Estimates, from a fitted model

# ML-estimated elastic modulus [gigapascals]; ML-estimated average atomic volume [Å³]
C1 Mg2 O7 W1 122, 11.68
Ti2AlPd2Sb 141, 17.75
C3 Hf1 Ti1 W1 480, 10.99
VMn8 (I4/mmm) 189, 12.64
Bi1 O1 Se1 Zn1 70, 19.41
hexagonal Ti1.95Zr0.05BO (P6_3/mmc, No. 194) 322, 10.56
HfNbTaTiVGe5 236, 16.17
Ta0.54Fe0.37Al0.0891Ge0.0009 255, 14.95
Al2Co 202, 13.65
Ga1.6Sc0.4O3 206, 10.99
W0.7Os0.3 409, 15.30
Br3 La2 N1 48.7, 27.4
Ta1.99Mn1.01 236, 15.90
LuSb12Ru4 (Im-3) 130, 23.1
Ti3Si0.77Sn0.23C2 317, 12.29
Ag0.63Sb0.37 51, 20.9
Ti0.85Mo0.15C 480, 10.32
hexagonal Hf0.45Ti0.55 (P6_3/mmc, No. 194) 121, 19.80
O4 Sb1 Tb1 174, 12.89
C5 Mo4 Zr1 439, 10.85
Sm6Ba3Hf2Gd6O25 167, 15.40
cubic Re1 Ti1 V1 (Im-3m, No. 229) 190, 14.98
Eu0.92Te4Sb4.94Sn7.06 53, 30.5
Fe0.99Ni0.01 203, 11.79